Au7Bi3Cu6In8Y6 [#1] was studied in ML-HSE06 with spin-orbit coupling, where its estimated band gap equals 0.00 eV.
MgZn24Be5Se30 [C2] was studied in ML-HSEsol, where its estimated band gap equals 2.70 eV.